Estimated by a model fitted to DFT

| Formula | Theory | Remark | Work of separation W_sep [J/m²] |
|---|---|---|---|
| Ti9Se2(010) [Pbam] on a BaTe2(112) [I4/mcm] substrate | ML-predicted r²SCAN+rVV10 | this method failed a lab check: work of separation | 1.84 |